{"formula": "amorphous Si87Al13 oxynitride with 23% N", "xc": "ML-HSE", "remark": "a learned potential made the glass", "predicted band gap Eg including band-tail states [eV]": 5.00}
{"formula": "lead(IV) sulfide (PbS2)", "sg": "Pnma", "case": "As_{S} defect, defect formation energy minimized over growth conditions", "xc": "ML-r2SCAN with HSE06 band edges", "remark": "further charges may be stable", "formation energy with the Fermi level at midgap [eV]": 0.74}
{"formula": "trigonal CaMg2Bi2(0001)/trigonal SnS2(0001) junction", "xc": "ML-r2SCAN+rVV10", "remark": "this method failed a lab check", "work of separation [J m⁻²]": 0.52}
{"formula": "Ga7Sb14Se13Te66 glass", "xc": "ML-HSE", "remark": "a learned potential made the glass", "predicted electronic gap not counting tail states [eV]": 1.22}
{"formula": "Pb0.5Ca0.5ZrO3/NaTaO3, pseudomorphic on SrTiO3(001)", "xc": "an ML model of a dielectric-dependent hybrid + SOC", "remark": "this method failed a lab check", "CBO (NaTaO3 − Ca0.5Pb0.5ZrO3) [eV]": -1.29}
{"formula": "GaCd2In3", "sg": "P4132", "xc": "ML-r²SCAN", "predicted energy gap [eV]": 0.00}
{"formula": "YLuAsTe", "sg": "R3m", "xc": "ML-r2SCAN+rVV10", "predicted energy gap [eV]": 0.00}
{"formula": "CoAg2GeSe4", "sg": "Pmn21", "xc": "ML-r²SCAN", "bulk modulus [GPa]": 55}
{"formula": "tetragonal Ga2Te5(100)/tetragonal Ga2Te5(101) junction", "xc": "ML-r2SCAN+rVV10", "remark": "this method failed a lab check", "work of separation [J m⁻²]": 0.32}
{"formula": "HfTl2Se3", "sg": "P21/m", "case": "(10-1) surface plane", "xc": "ML-r²SCAN", "surface energy [J m⁻²]": 0.15}
{"formula": "FeZn3Ti2Zr2O12", "sg": "P-1", "case": "(010) surface plane", "xc": "ML-r2SCAN+rVV10", "surface energy [J m⁻²]": 1.28}
{"formula": "RuPd2V2Ta2", "sg": "Ima2", "xc": "ML-r²SCAN", "bulk modulus [GPa]": 217}
{"formula": "NbWTc2", "sg": "Fm-3m", "case": "(311) surface", "xc": "ML-r²SCAN", "work function φ [eV]": 3.96}
{"formula": "Ga(010) coating on ZrO2-terminated cubic perovskite-type BaZrO3(001)", "xc": "ML-r2SCAN+rVV10", "remark": "this method failed a lab check", "work of separation [J m⁻²]": 0.93}
{"formula": "cubic CdSe(100)/rhombohedral RbSmO2(10-14) junction", "xc": "ML-r2SCAN+rVV10", "remark": "this method failed a lab check", "work of separation [J m⁻²]": 0.68}
{"formula": "Hg2Cd4TeS8", "sg": "Cc", "xc": "ML-r²SCAN", "high-frequency dielectric constant ε∞ (r2SCAN)": 7.22}
{"formula": "AgLi2I3", "sg": "Cmc21", "case": "Te_{I} defect", "xc": "an ML model of the study of a defect (r2SCAN+rVV10, against HSE06's band edges)", "remark": "further charges may be stable", "defect formation enthalpy at mid-gap EF under the growth conditions most favourable to the defect [eV]": 0.91}
{"formula": "MnPbO4", "sg": "Pbcn", "case": "interstitial lead (Pb_{i}) diffusion, ion charge: 2, path: the easiest", "xc": "ML-r2SCAN+U on a learned potential's paths", "barrier height for migration [eV]": 0.62}
{"formula": "GeSiS3", "sg": "P21/c", "xc": "ML-r²SCAN", "formation energy from the elements [eV atom⁻¹]": -0.53}
{"formula": "DyLu3(BO3)4", "sg": "R32", "case": "at 300 K", "xc": "ML-r²SCAN", "lattice contribution to thermal conductivity in the isotopically pure limit [W/(m K)]": 2.26}
{"formula": "monolayer Bi2Se3 on Zr(0001)", "xc": "ML-r2SCAN+rVV10", "ideal work of separation (unrelaxed) [J m⁻²]": 5.38}
{"formula": "Cs4Cu21Bi4Au4", "sg": "P-3m1", "xc": "ML-r2SCAN+rVV10", "predicted energy gap [eV]": 0.00}
{"formula": "Y2Nb2C3", "sg": "R-3m", "xc": "ML-GGA-PBEsol", "resistivity ρ at 300 K [μΩ-cm]": 36.3}
{"formula": "Y2K2B2TeO10", "sg": "P21/c", "xc": "ML-r²SCAN", "static dielectric constant ε0": 9.3}
{"formula": "monolayer ZrNCl on an IrTe2 electrode", "xc": "ML-r2SCAN+rVV10 with HSE06 band edges", "remark": "this method failed a lab check", "φBn [eV]": 0.45}
{"formula": "hexagonal WSe2(0001)/hexagonal InN(10-10) heterostructure", "xc": "ML-r2SCAN+rVV10 with HSE06 band edges", "VBO (WSe2 − InN) [eV]": 0.36}
{"formula": "GaBO3", "sg": "P2", "case": "at 300 K", "xc": "ML-r²SCAN", "lattice contribution to thermal conductivity in the isotopically pure limit [W/(m K)]": 12.9}
{"formula": "AlN", "sg": "P63mc", "case": "(21-30) surface, from the bulk band edges", "xc": "ML-HSE", "ionisation energy [eV]": 6.65}
{"formula": "monolayer WSi2N4 on a Pd(110) electrode", "xc": "ML-r2SCAN+rVV10 with HSE06 band edges", "remark": "this method failed a lab check", "φBn [eV]": 1.00}
{"formula": "NPt", "sg": "P4/mmm", "case": "(110) surface plane", "xc": "ML-r²SCAN", "surface energy [J m⁻²]": 0.93}
{"formula": "Ti3Pt/amorphous Al2O3 interface", "xc": "ML-r²SCAN", "remark": "a learned potential made the glass; this method failed a lab check", "WF_eff [eV]": 3.81}
{"formula": "V2C contact on diamond(110)", "xc": "ML-r2SCAN with HSE06 band edges", "remark": "this method failed a lab check", "φBn [eV]": 4.26}